Learned estimates of DFT results for real and hypothetical materials (not first-principles results)

[ML-r²SCAN+rVV10 with HSE06 band edges] rhombohedral LaAlO3(0001) with a Ti3O(10-10) overlayer, coincidence cell 3 (remark: this method failed a lab check): n-type SBH = 0.7 eV
[ML-r²SCAN+rVV10 with HSE06 band edges] P-6m2 NbN(10-11) on Fd-3m MgAl2O4(100) (remark: this method failed a lab check): n-type SBH = 2.7 eV
[ML-r²SCAN+rVV10 with HSE06 band edges] SrCO3(101) with an Ag(100) overlayer (remark: this method failed a lab check): n-type SBH = 2.9 eV
[ML-r²SCAN+rVV10 with HSE06 band edges] BAs(110) with a Cr3C2(001) overlayer (remark: this method failed a lab check): n-type SBH = 1.2 eV
[ML-r²SCAN+rVV10 with HSE06 band edges] Te(10-10) with a ZrB12(111) overlayer (remark: this method failed a lab check): n-type SBH = 0.4 eV
[ML-r²SCAN+rVV10 with HSE06 band edges] Ca5P3O12F(0001) with a TiH2(101) overlayer (remark: this method failed a lab check): n-type SBH = 3.2 eV
[ML-r²SCAN+rVV10 with HSE06 band edges] GaF3(01-12) with a Zr5Ge3(0001) overlayer (remark: this method failed a lab check): n-type SBH = 0.8 eV
[ML-r²SCAN+rVV10 with HSE06 band edges] ZnSnF6(01-12) with a Ru(10-10) overlayer (remark: this method failed a lab check): n-type SBH = 0.5 eV
[ML-r²SCAN+rVV10 with HSE06 band edges] Cs2S(100) with a fcc Co(100) overlayer (remark: this method failed a lab check): n-type SBH = 2.7 eV
[ML-r²SCAN+rVV10 with HSE06 band edges] NaCl(100) with a Ni3C(01-12) overlayer (remark: this method failed a lab check): n-type SBH = 2.0 eV
[ML-r²SCAN+rVV10 with HSE06 band edges] As2Te3(100) with a Sr(0001) overlayer (remark: this method failed a lab check): n-type SBH = 0.1 eV
[ML-r²SCAN+rVV10 with HSE06 band edges] LaSF(001) with a ScAl3(110) overlayer (remark: this method failed a lab check): n-type SBH = -0.2 eV
[ML-r²SCAN+rVV10 with HSE06 band edges] LaSb5O12(10-14) with a LiPb(10-11) overlayer (remark: this method failed a lab check): n-type SBH = 0.9 eV
[ML-r²SCAN+rVV10 with HSE06 band edges] ScAlO3(001) with a Cr5B3(101) overlayer, coincidence cell 4 (remark: this method failed a lab check): n-type SBH = 2.5 eV
[ML-r²SCAN+rVV10 with HSE06 band edges] WO3(001) with a ThIr5(10-10) overlayer (remark: this method failed a lab check): n-type SBH = -0.9 eV
[ML-r²SCAN+rVV10 with HSE06 band edges] SrS(100) with a CoSi2(110) overlayer, coincidence cell 2 (remark: this method failed a lab check): n-type SBH = 1.5 eV
[ML-r²SCAN+rVV10 with HSE06 band edges] Ba2ZnO3(001) with a CuAu(101) overlayer (remark: this method failed a lab check): n-type SBH = 2.0 eV
[ML-r²SCAN+rVV10 with HSE06 band edges] monoclinic ZrO2(110) with a ScB2(0001) overlayer (remark: this method failed a lab check): n-type SBH = 0.7 eV
[ML-r²SCAN+rVV10 with HSE06 band edges] CaZnF4(112) with a TiAl3(112) overlayer (remark: this method failed a lab check): n-type SBH = 1.7 eV
[ML-r²SCAN+rVV10 with HSE06 band edges] P6/mmm TaB2(0001) on R-3c RhF3(01-12) (remark: this method failed a lab check): n-type SBH = 1.7 eV
[ML-r²SCAN+rVV10 with HSE06 band edges] CaO(100) with a Ga(001) overlayer (remark: this method failed a lab check): n-type SBH = 2.0 eV
[ML-r²SCAN+rVV10 with HSE06 band edges] BaMg2P2(0001) with a ScAl3(100) overlayer (remark: this method failed a lab check): n-type SBH = 0.3 eV
[ML-r²SCAN+rVV10 with HSE06 band edges] NaCl(100) with a hexagonal NbN(10-10) overlayer, coincidence cell 2 (remark: this method failed a lab check): n-type SBH = 4.6 eV
[ML-r²SCAN+rVV10 with HSE06 band edges] InF3(01-12) with a Cu(100) overlayer (remark: this method failed a lab check): n-type SBH = 0.9 eV
[ML-r²SCAN+rVV10 with HSE06 band edges] ZnPtF6(01-12) with a Ta(110) overlayer (remark: this method failed a lab check): n-type SBH = 1.0 eV
[ML-r²SCAN+rVV10 with HSE06 band edges] Sb2TeSe2(0001) with a ScPd3(110) overlayer (remark: this method failed a lab check): n-type SBH = 0.0 eV
[ML-r²SCAN+rVV10 with HSE06 band edges] R-3m LiPb(10-11) on P-4m2 CdZnTe2(001) [zincblende (100)] (remark: this method failed a lab check): n-type SBH = 0.5 eV
[ML-r²SCAN+rVV10 with HSE06 band edges] I4/mmm Pt2Si(100) on Fm-3m BaS(100) (remark: this method failed a lab check): n-type SBH = 1.0 eV
[ML-r²SCAN+rVV10 with HSE06 band edges] Sr3GeO(100) with a β-W(110) overlayer (remark: this method failed a lab check): n-type SBH = 0.5 eV
[ML-r²SCAN+rVV10 with HSE06 band edges] AlGaN2(010) [wurtzite (10-10)] with a TiSe2(0001) overlayer (remark: this method failed a lab check): n-type SBH = 2.8 eV
[ML-r²SCAN+rVV10 with HSE06 band edges] NdS2(100) with a BaMoO3(111) overlayer (remark: this method failed a lab check; 4f levels left out): n-type SBH = -0.4 eV
[ML-r²SCAN+rVV10 with HSE06 band edges] I4/m Ti5Se4(100) on Cmc21 Ag2GeS3(100) (remark: this method failed a lab check): n-type SBH = 0.3 eV